* Ta (110) on top of Mo₂C (101): ML-r²SCAN+rVV10 (remark: this method failed a lab check) contact angle 45 degrees
* Ti₃NiMg₂O₉ (space group P3̄): ML-HSE06 predicted least direct gap 4.55 eV